Surrogate-model predictions

ML-r2SCAN+rVV10 run on orthorhombic YGe(001)/trigonal magnesium iodide (0001) junction (remark: this method failed a lab check: work of separation) finished: ideal work of separation (W_sep) = 0.3 J m⁻²